compound  symmetry  system  theory  remark  result
LaGaZrO6  P-31c  -  ML-r²SCAN+U  -  electron effective mass 3.7 m_e
orthorhombic OPtSc4Sn  Cmcm, No. 63  -  ML-r2SCAN meta-GGA  -  predicted bandgap energy 0.00 eV
LaSc0.25Ga0.75O3/AgTaO3 on a (001) K0.5Ag0.5TaO3 substrate  -  -  an ML model of a dielectric-dependent hybrid + spin-orbit coupling  this method failed a lab check  valence band step from the second layer to the first layer -0.62 eV
LaAl0.75Sc0.25O3/Ca0.5Pb0.5SnO3 on SrZr0.5Sn0.5O3(001)  -  -  an ML model of a dielectric-dependent hybrid + spin-orbit coupling  this method failed a lab check  conduction band step from the first layer to the second layer -2.05 eV
Fm-3m SrCl2(110) on F-43m CuI(110)  -  -  ML-r²SCAN+rVV10 with HSE06 band edges  -  valence band step from the substrate to the film -2.95 eV
amorphous Si–Hf–B–O–N (24.4 at.% Si, 7.4 at.% Hf, 3.5 at.% B, 56.3 at.% O and 8.4 at.% N)  -  -  ML-r2SCAN meta-GGA  a learned potential made the glass  total dielectric constant (electronic + ionic) 6.26
tetragonal Bi4CdS4Se4Zn  P-4, No. 81  -  ML-r2SCAN meta-GGA  -  high-frequency dielectric constant ε∞ (r2SCAN) 11.1
GaSb0.875As0.125/GaSb0.5As0.5 on a (001) InP substrate  -  -  ML-HSE06 + spin-orbit coupling  this method failed a lab check  valence band step from the second layer to the first layer 0.36 eV
HfTe2(0001) (P-3m1)/Sr3As4(010) (Fdd2)  -  -  ML-r²SCAN+rVV10  this method failed a lab check  work of separation 0.45 J/m²
Ta4ZnC2As  P-6m2  (11-22) surface  ML-r2SCAN meta-GGA  -  specific surface energy 2.07 J/m²
Y3HfN4  R-3m  neutral N vacancy, N-rich  ML-r2SCAN meta-GGA  -  energy of formation 4.36 eV
amorphous Al–Si–La–Y–O (19.2 at.% Al, 8.4 at.% Si, 7.7 at.% La, 3.1 at.% Y and 61.7 at.% O)  -  -  an ML model of a learned potential  -  ρ 3.79 g/cc